Properties predicted by machine learning

We ran ML-r2SCAN+rVV10 on 1L ZrNCl on a Rh(111) electrode and found that its unrelaxed W_sep is 0.45 J m⁻².

We ran ML-r2SCAN+rVV10 on 1L WSi₂N₄ on a TiTe₂ electrode and found that its unrelaxed W_sep is 0.28 J m⁻².

When 1L MoSSe (Se side down) on a Hf(0001) electrode is calculated with ML-r2SCAN+rVV10, the unrelaxed W_sep is 2.12 J m⁻².

When 1L GaS on a Sn(100) electrode is calculated with ML-r2SCAN+rVV10, the unrelaxed W_sep is 0.30 J m⁻².

When 1L PtS₂ on an As(0001) electrode is calculated with ML-r2SCAN+rVV10, the unrelaxed W_sep is 0.28 J m⁻².

When monolayer antimonene on Zn(0001) is calculated with ML-r2SCAN+rVV10, the unrelaxed W_sep is 0.47 J m⁻².

We ran ML-r2SCAN+rVV10 on monolayer PdS2 on IrTe2 and found that its unrelaxed W_sep is 0.31 J m⁻².

We ran ML-r2SCAN+rVV10 on 1L PbI₂ on a ZrTe₂ electrode and found that its unrelaxed W_sep is 0.20 J m⁻².